These calculated values have been blurred a little, so none is exact

N substituting for O next to S substituting for O in monoclinic hafnium oxide [P2₁/c] was studied in approximate HSE06 (remark: a level of N_O–S_O may be missing), where its complex binding energy for N_{O} (q = -1) + S_{O} (q = 0) → (N_{O}–S_{O}) (q = -1) (energy released on pairing) equals -0.03 eV.
Pt on Si's site next to interstitial O in diamond cubic Si [Fd-3m] was studied in approximate HSE06, where its complex binding energy for Pt_{Si} (q = 0) + Oᵢ (q = 0) → (Pt_{Si}–Oᵢ) (q = 0) (energy released on pairing) equals 0.49 eV.
Within approximate HSE06, C substituting for Al next to Si substituting for Al in corundum (alumina) is found to have a complex binding energy for C_{Al} (q = +2) + Si_{Al} (q = +1) → (C_{Al}–Si_{Al}) (q = +3) (energy released on pairing) of -0.52 eV.